# Neural-network predictions for materials that may not exist (not first-principles results)

According to ML-r2SCAN, quasi-harmonic to first order, orthorhombic ZnFe₄GeRu₂ in No. 65 has a direction-averaged linear expansion coefficient αL(300 K) computed with the r2SCAN functional of 10.8 ×10⁻⁶ K⁻¹. At the ML-r2SCAN, quasi-harmonic to first order level, monoclinic Pb₆BiCa₂Sr₃ in No. 12 shows a direction-averaged linear expansion coefficient αL(300 K) computed with the r2SCAN functional of 20.0 ×10⁻⁶ K⁻¹.